Machine-learning estimates, not calculations

a ThIr5(10-10)/nickel monosilicide (011) stack was studied in ML-estimated r2SCAN+rVV10, where its work of separation equals 4.51 J/m².

a pentatitanium trisilicide (10-10)/Sr3GeO(100) stack was studied in ML-estimated r2SCAN+rVV10 (remark: this method failed a lab check: work of separation), where its work of separation equals 1.55 J/m².

a NiSi3P4(100)/silica(100) [P4_12_12] stack was studied in ML-estimated r2SCAN+rVV10, where its work of separation equals 1.59 J/m².

Within ML-estimated r2SCAN+rVV10, a niobium-germanium(100)/fcc cobalt(111) stack is found to have a work of separation of 3.82 J/m².

C2/c BiVO4(11-1) on P63mc CdS(11-20) was studied in ML-estimated r2SCAN+rVV10, where its work of separation equals 0.5 J/m².

the lanthanum phosphate (001)/lithium(110) interface was studied in ML-estimated r2SCAN+rVV10 (remark: this method failed a lab check: a work of adhesion's change between two substrates), where its work of separation equals 1.1 J/m².

Within ML-estimated r2SCAN+rVV10, an YMg(100)/Cu2CdSiTe4(001) stack (remark: this method failed a lab check: work of separation) is found to have a work of separation of 2.4 J/m².

a TbHg(110)/LuPd(111) stack was studied in ML-estimated r2SCAN+rVV10, where its work of separation equals 2.31 J/m².

Within ML-estimated r2SCAN+rVV10, a gold(110)/magnesium silicon nitride (010) stack (remark: this method failed a lab check: work of separation) is found to have a work of separation of 1.26 J/m².

a dinickel silicide (001)/ferroelectric orthorhombic zirconia(110) stack was studied in ML-estimated r2SCAN+rVV10 (remark: this method failed a lab check: work of separation), where its work of separation equals 2.51 J/m².

Within ML-estimated r2SCAN+rVV10, Fm-3m Al(110) on P6/mmm YbSi2(11-20) is found to have a work of separation of 1.34 J/m².

a molybdenum phosphide (10-10)/CaTi2O4(021) stack was studied in ML-estimated r2SCAN+rVV10, where its work of separation equals 2.97 J/m².

a gallium arsenide (111)B/gallium phosphide (111)B stack was studied in ML-estimated r2SCAN+rVV10, where its work of separation equals 1.52 J/m².

Au(111) on ZrC(001) (rock salt structure) was studied in ML-estimated r2SCAN+rVV10 (remark: this method has passed no lab check, and failed one on pairs that react), where its work of separation equals 1.99 J/m².

a zinc telluride (110)/Ba2ZrO4(001) stack was studied in ML-estimated r2SCAN+rVV10, where its work of separation equals 0.41 J/m².

Within ML-estimated r2SCAN+rVV10, a zirconium digermanide (001)/HoHg(100) stack is found to have a work of separation of 2.61 J/m².

Within ML-estimated r2SCAN+rVV10, a ruthenium ditelluride (111)/silver iodide (111)A stack is found to have a work of separation of 0.88 J/m².

Within ML-estimated r2SCAN+rVV10, a scandium monosilicide (010)/platinum monogermanide (101) stack is found to have a work of separation of 2.62 J/m².

Within ML-estimated r2SCAN+rVV10, a TmTl(111)/sodium(111) stack is found to have a work of separation of 1.14 J/m².

a vanadium nitride (100)/Zr5Al3C(10-10) stack was studied in ML-estimated r2SCAN+rVV10, where its work of separation equals 2.56 J/m².

a gold(110)/lithium oxide (111) stack was studied in ML-estimated r2SCAN+rVV10 (remark: this method failed a lab check: work of separation), where its work of separation equals 0.8 J/m².

Within ML-estimated r2SCAN+rVV10, a TaRuSb(110)/Na2PtO2(001) stack is found to have a work of separation of 1.27 J/m².

a HfIr3(111)/beryllium(0001) stack was studied in ML-estimated r2SCAN+rVV10, where its work of separation equals 4.72 J/m².

a Ta3AlC2(0001)/zirconium disilicide (010) stack was studied in ML-estimated r2SCAN+rVV10, where its work of separation equals 5.41 J/m².